Rough figures, taken from calculations and perturbed at random.

The approximate HSE06 with spin–orbit coupling number for the segregation energy relative to the bulk of In substituting for Si in atomic layer 2 of the interface between amorphous Hf0.50Si0.50 and Si (site 2, coordinated by 1 Hf and 4 Si, sample 3) is about -1.5 eV.
For Ga substituting for Si in atomic layer 1 of the interface between amorphous Ti0.50Si0.50 and Si (site 3, coordinated by 4 Ti and 2 Si, sample 6), we find the approximate HSE06 (VASP, unrelaxed, k points: 2) segregation energy relative to the bulk to be about -1.4 eV.
[approximate r2SCAN (VASP, relaxed, spin orbit: False)] The segregation energy relative to the bulk for Sb-doped a-Ti0.50(Si,Ge)0.50/Si0.5Ge0.5 contact sample 16 (dopant on Si site 1, plane 5, coordination: 3 Ge + 1 Si) is -0.5 eV.
For a system consisting of In substituting for Si in atomic layer 1 of the interface between amorphous Mo0.33Si0.67 and Si (site 3, coordinated by 2 Mo and 3 Si, sample 2), the approximate r2SCAN (VASP, relaxed, spin orbit: False) segregation energy relative to the bulk is -1.47 eV.
In approximate r2SCAN (VASP, relaxed), the segregation energy relative to the bulk associated with As for Si in plane 1 (site 1, with 3 Ge and 1 Si as neighbours) at a contact of amorphous Ti0.50(Si,Ge)0.50 on Si0.5Ge0.5, sample 15 is -0.80 eV.
For P for Si in plane 3 (site 1, with 1 Ge and 3 Si as neighbours) at a contact of amorphous Ti0.62(Si,Ge)0.38 on Si0.5Ge0.5, sample 2, approximate r2SCAN (VASP, unrelaxed) gives the segregation energy relative to the bulk as about -0.6 eV.
What does approximate r2SCAN (VASP, relaxed) give for the segregation energy relative to the bulk of an amorphous Ti0.50Si0.50 contact on Si (sample 6) with S in place of the Si atom at site 5 in the film (adjacent to 6 Ti and 2 Si)? -2.24 eV.
The approximate HSE06 with spin–orbit coupling result for the segregation energy relative to the bulk of a-Ti0.50Si0.50/Si contact sample 25 with interstitial In in the film (site 2, neighbors: 2 Ti, 7 Si) is about -1.20 eV.
In approximate r2SCAN (VASP, unrelaxed, k points: 3), the segregation energy relative to the bulk associated with a substitutional aluminum dopant at the a-Ti0.50(Si,Ge)0.50-on-Si0.5Ge0.5 contact (wide sample 3, atomic layer 3, Si site 1, neighbouring atoms: 1 Ge and 3 Si) is about -0.01 eV.
In the approximate r2SCAN (VASP, relaxed, spin orbit: False) description of Sb substituting for Ge in layer 1 at the interface of amorphous Ti0.50(Si,Ge)0.50 on Si0.5Ge0.5 (site 2, 1 Ti and 3 Ge neighbors, sample 21), the segregation energy relative to the bulk is -1.1 eV.
If approximate r2SCAN (VASP, relaxed, k points: 3) is used for the B_Si impurity at film site 1 in wide sample 4 of the Si/a-Ti0.50Si0.50 interface (local coordination 2 Ti + 4 Si), the resulting segregation energy relative to the bulk is -1.53 eV.
With approximate r2SCAN (VASP, relaxed, force limit: 0.01, spin orbit: False), the segregation energy relative to the bulk for In for Si in plane 3 (site 1, with 2 Ge and 2 Si as neighbours) at a contact of amorphous Ti0.50(Si,Ge)0.50 on Si0.5Ge0.5, wide sample 1 is about -0.1 eV.
Estimated segregation energy relative to the bulk for a substitutional tin dopant at the a-Ti0.50(Si,Ge)0.50-on-Si0.5Ge0.5 contact (wide sample 1, atomic layer 2, Si site 1, neighbouring atoms: 3 Ge and 1 Si) (approximate r2SCAN (VASP, relaxed, force limit: 0.01)): 0.0 eV.
Approximate HSE06 with spin–orbit coupling segregation energy relative to the bulk for Sb substituting for Si in atomic layer 2 of the interface between amorphous Ti0.50Si0.50 and Si (site 2, coordinated by 1 Ti and 4 Si, sample 26): -0.49 eV.
